Approximate values from a learned model for possibly hypothetical materials (not calculations).

We ran ML-r²SCAN on triclinic Ga3InO6 (P-1, no. 2) and found that its formation energy from the elements is -2.02 eV atom⁻¹.
When CaY3Rh4 (P4/mmm) is calculated with ML-r²SCAN, the plasma energy ħω_p is 4.91 eV.